formula, space group, functional, result
Bi2Au3Zn4Ge, P-4m2, ML-r²SCAN, bare plasma frequency ωpl 5.18 eV
Zn6Ga8Sn, R-3, ML-r²SCAN, bare plasma frequency ωpl 6.42 eV
Zr3Au6Al5, P321, ML-r²SCAN, bare plasma frequency ωpl 2.37 eV
Co9Pt3C, R3c, ML-r²SCAN, bare plasma frequency ωpl 3.34 eV
Ge2TiPtN, P4/mmm, ML-r²SCAN, bare plasma frequency ωpl 4.36 eV
Ru5Fe3, Pbam, ML-r²SCAN, bare plasma frequency ωpl 3.05 eV
Mg2Zn3Cu4Au18, P4/mmm, ML-r²SCAN, bare plasma frequency ωpl 6.97 eV
La2Ti3Ni5, C2, ML-r²SCAN, bare plasma frequency ωpl 2.05 eV
Zr3V2Al4, Cmc21, ML-r²SCAN, bare plasma frequency ωpl 1.63 eV
Ba2Pt3Sn, Pmm2, ML-r²SCAN, bare plasma frequency ωpl 3.31 eV
Sr5Ga3, I4/mcm, ML-r²SCAN, bare plasma frequency ωpl 1.87 eV
Gd2IrO5, Immm, ML-r²SCAN, bare plasma frequency ωpl 2.15 eV
WBiSe, C2/m, ML-r²SCAN+rVV10, bare plasma frequency ωpl 3.35 eV
W2Al3, C2/m, ML-r²SCAN, bare plasma frequency ωpl 3.56 eV
Sc5Zn2In4, Pbam, ML-r²SCAN, bare plasma frequency ωpl 2.77 eV
Ni2AgB2, I4/mmm, ML-r²SCAN, bare plasma frequency ωpl 5.26 eV
TaHfMoRh, P4mm, ML-r²SCAN, bare plasma frequency ωpl 3.82 eV
Mn2RuGe9, P4/mmm, ML-r²SCAN, bare plasma frequency ωpl 2.62 eV
Zr2Te3, R-3, "ML-r²SCAN+rVV10, from the Fermi surface", average plasma frequency 2.51 eV
Sr2WO4, I4/mmm, ML-r²SCAN, bare plasma frequency ωpl 2.80 eV
Sr3Zr2Sb3, P63/mcm, ML-r²SCAN+rVV10, bare plasma frequency ωpl 1.85 eV
Ba3In2Sn3P3Rh12, R3, ML-r²SCAN, bare plasma frequency ωpl 2.23 eV
La2SbPPt4Rh, P-3m1, ML-r²SCAN, bare plasma frequency ωpl 3.41 eV
Ga4ReMoW2, F-43m, ML-r²SCAN, bare plasma frequency ωpl 4.33 eV
Pt2Si, Fm-3m, ML-r²SCAN, bare plasma frequency ωpl 7.42 eV
V63WN64, Fm-3m, ML-r²SCAN, bare plasma frequency ωpl 2.65 eV
CaZn11Si3Bi12, Cm, ML-r²SCAN, bare plasma frequency ωpl 1.35 eV
Ba2SrAlBi2, Pnma, ML-r²SCAN+rVV10, bare plasma frequency ωpl 1.43 eV
Mn3Ru, P4/mmm, ML-r²SCAN, bare plasma frequency ωpl 3.97 eV
Zn12Cu4Pd2Au7, I4/mmm, ML-r²SCAN, bare plasma frequency ωpl 7.42 eV
BaPt4As12, Im-3, ML-r²SCAN, bare plasma frequency ωpl 2.93 eV
TaNiRuB2, Imm2, ML-r²SCAN, bare plasma frequency ωpl 3.99 eV